ML estimates for known or invented materials:

InSHSe (Cm) | ML-r²SCAN+rVV10 | predicted band gap 1.4 eV
AuPt₄Mg₅ (P4/mmm) | ML-DFT-r2SCAN | predicted band gap 0.0 eV
Au₂Ti₂N (P-3m1) | ML-DFT-r2SCAN | predicted band gap 0.0 eV
Pt₄Cl₇F₉ (P1) | ML-r²SCAN+rVV10 | predicted band gap 1.4 eV
Sr2Zn4Ge2AsP (I-4m2) | ML-DFT-r2SCAN | predicted band gap 0.0 eV
Ba₆SbP₂I₃ (C2/m) | ML-r²SCAN+rVV10 | predicted band gap 1.3 eV
BaICl (Pnma) | ML-TASK | predicted band gap 5.5 eV
Pt₁₅Pd₁₂Co₄Ga₃ (P4/mmm) | ML-DFT-r2SCAN | predicted band gap 0.0 eV
ReTaY₂B₈ (Pmc2₁) | ML-DFT-r2SCAN | predicted band gap 0.0 eV
Ba3Mg2Cu2Sb4 (P-3m1) | ML-r²SCAN+rVV10 | predicted band gap 0.3 eV
AuCaLi₃S₃ (P2₁/m) | ML-r²SCAN+rVV10 | predicted band gap 1.8 eV
MnPdTe (F-43m) | ML-DFT-r2SCAN | predicted band gap 0.0 eV
MgNi4Zn (F-43m) | ML-DFT-r2SCAN | predicted band gap 0.0 eV
MnTiNa₂F₁₀ (P-1) | ML-DFT-r2SCAN | predicted band gap 3.0 eV
WTi₂LuCaO₁₀ (P-1) | ML-r²SCAN+U | predicted band gap 0.9 eV
Ba3La3Ga8Rh3 (C2/m) | ML-DFT-r2SCAN | predicted band gap 0.0 eV
MnMo₅W₆ (P-1) | ML-DFT-r2SCAN | predicted band gap 0.0 eV
(PF3)(CF4) (Pc) | ML-r²SCAN+rVV10 | predicted band gap 7.6 eV
Ni₂TeAsPd₂Se₃ (P-6m2) | ML-DFT-r2SCAN | predicted band gap 0.0 eV
HfO₄C (P-6m2) | ML-DFT-r2SCAN | predicted band gap 4.1 eV
Sr₂Ga₂B₄O₁₁ (P-1) | ML-DFT-r2SCAN | predicted band gap 5.1 eV
Bi₂MgCs₄ (P2₁/c) | ML-r²SCAN+rVV10 | predicted band gap 0.6 eV
VCo₂Te₆ (C2/m) | ML-r²SCAN+rVV10 | predicted band gap 0.0 eV
PdLaGe (P4/nmm) | ML-DFT-r2SCAN | predicted band gap 0.0 eV